A fitted model's guesses for real and hypothetical materials:

ML-r²SCAN+rVV10 predicts that the CdIn2S4 bilayer (space group No. 186) (remark: this method failed a lab check) has a work of adhesion (Wad) of 0.435 J/m2.
ML-r²SCAN+rVV10 gives BL LuSiP2S6 (remark: this method failed a lab check) a work of adhesion (Wad) of 0.231 J/m2.